# Values estimated by a neural network for materials that may not exist

ML-r2SCAN+rVV10 gives Ge1 Mn1 S3 in P2$_{1}$/m (remark: without LO-TO splitting) a maximum zone-center phonon frequency (no LO-TO splitting) of 363 1/cm.

ML-HSE06 + SOC predicts that GaSb/CdSe, (001) orientation, at the in-plane lattice constant of GaSb (remark: this method failed a lab check) has a valence band offset E$_{v}$(first layer) − E$_{v}$(second layer) of 1.42 eV.

ML-HSE predicts that the point defect Zn$_{Cu}$ in CuZn$_{2}$GaTe$_{4}$ (copper zinc gallium telluride) in I-4 (remark: further charges may be stable) has a charge-state transition level (0/−) referenced to the VBM of 1.62 eV.

ML-r2SCAN+rVV10 with HSE06 band edges predicts that a CuPd (110) coating on LiAlO$_{2}$ (100) (γ-LiAlO2 type) has an electron injection barrier of 2.71 eV.